formula & space group & theory & unscreened plasma energy of free electrons [eV] \\
\hline
CaY$_{2}$Ga & Cmcm & ML-r2SCAN & 1.8 \\
In12AlBi3 & P4/mmm & ML-r2SCAN & 6.8 \\